{"formula": "amorphous Al60La40 oxide", "xc": "ML-r2SCAN+rVV10", "remark": "a learned potential made the glass", "formation energy [eV/atom]": -3.46}
{"formula": "TmLuO₂(O₂)", "sg": "P1̄", "xc": "ML-r2SCAN+rVV10", "electron effective mass [m_e]": 1.51}
{"formula": "Be₆Zn₉Cd₅Te₂₀", "sg": "P2/c", "case": "Te_Zn", "xc": "ML-HSE", "remark": "further charges may be stable", "transition level above valence band (0/-1) [eV]": 1.28}
{"formula": "ditantalum carbide(101̄0)", "sg": "P3̄m1", "xc": "ML-GGA-PBEsol", "work function [eV]": 4.12}
{"formula": "RhCuAl₂", "sg": "Cmme", "xc": "ML-r2SCAN+rVV10", "shear modulus [GPa]": 104}
{"formula": "amorphous HfO₂–crystalline Pt₃Mo interface", "xc": "ML-r²SCAN", "remark": "a learned potential made the glass", "unrelaxed work of separation [J/m²]": 2.30}
{"formula": "BaCuAs", "sg": "P2₁3", "xc": "ML-HSE", "electronic permittivity": 11.9}
{"formula": "SiO₂(001) [P4₁2₁2] on a cubic CuI(110) substrate", "xc": "ML-r2SCAN+rVV10", "remark": "this method failed a lab check", "work of separation [J/m²]": 0.81}
{"formula": "CuFe₆Cr₂Te₆(010)", "sg": "P1", "xc": "ML-BEEF-vdW, on RPBE's structures", "adsorption energy of OOH by BEEF-vdW [eV]": 3.68}
{"formula": "Ga₇AlO₁₂", "sg": "P1̄", "case": "F_O, growth conditions most conducive to defect formation", "xc": "ML-r2SCAN with HSE06 band edges", "remark": "further charges may be stable", "formation energy with Fermi level in mid gap [eV]": -0.59}
{"formula": "YBiAl₂O₆", "sg": "R3", "case": "V_Bi, growth conditions most conducive to defect formation", "xc": "ML-r2SCAN with HSE06 band edges", "remark": "further charges may be stable", "formation energy with Fermi level in mid gap [eV]": 0.13}
{"formula": "BCrTeO₆(100)", "sg": "P1̄", "case": "from the bulk band edges", "xc": "ML-HSE", "ionization potential [eV]": 8.36}
{"formula": "CaAg2SiTe4", "sg": "I-42m", "case": "(100) surface", "xc": "ML-r2SCAN+rVV10", "ionization potential [eV]": 5.34}
{"formula": "amorphous B50Si26Al24 oxide", "xc": "ML-r²SCAN", "remark": "a learned potential made the glass", "static dielectric constant": 4.23}
{"formula": "interface of ZnO with Al₀.₈₁₂₅In₀.₁₈₇₅N, (0001) orientation, at the in-plane lattice constant of In₀.₁₂₅Ga₀.₈₇₅N", "xc": "ML-HSE06 with spin–orbit coupling", "remark": "this method failed a lab check", "hole barrier from the first layer into the second [eV]": 0.35}
{"formula": "ThHf₂S₆", "sg": "P3̄1m", "xc": "ML-r²SCAN", "mean lattice thermal conductivity with one isotope of each element at 300 K by the Boltzmann equation in r2SCAN [W/(m K)]": 4.8}
{"formula": "KCdInCl₆", "sg": "P3̄1c", "xc": "ML-r2SCAN+rVV10", "predicted band gap [eV]": 4.27}
{"formula": "SbTe₂HSe₂", "sg": "P2₁/c", "xc": "ML-r2SCAN+rVV10", "bulk modulus [GPa]": 17.7}
{"formula": "Co(0001)/VN(110) (rock salt type) interface", "xc": "ML-r2SCAN+rVV10", "remark": "this method failed a lab check", "work of separation [J/m²]": 3.65}
{"formula": "strontium dinitrate", "sg": "Pa3̄", "case": "F_O", "xc": "ML-HSE", "remark": "further charges may be stable", "transition level above valence band (+1/0) [eV]": 2.05}
{"formula": "amorphous ZrO₂–Re₃Ru interface", "xc": "ML-r²SCAN", "remark": "a learned potential made the glass", "unrelaxed work of separation [J/m²]": 2.56}
{"formula": "PdRhTeO6", "sg": "P-31c", "case": "(10-11) surface", "xc": "ML-r²SCAN", "work function [eV]": 6.09}
{"formula": "TaVO₃F₄", "sg": "Cc", "xc": "ML-r2SCAN and HSE06", "electronic permittivity": 3.09}
{"formula": "Se", "sg": "P63/mmc", "case": "dilute Sc solute", "xc": "ML-r²SCAN", "heat of solution from its element [eV]": -3.39}